Machine-learning estimates, not calculations

ML-estimated DFT-HSE06 gives a tungsten-on-hafnium substitution adjacent to the hafnium vacancy in ferroelectric orthorhombic HfO2 a binding energy Eb for W(Hf)^{+1} + V(Hf)^{-4} ⇌ (W(Hf)-V(Hf))^{-3} (energy released on pairing) of 1.13 eV.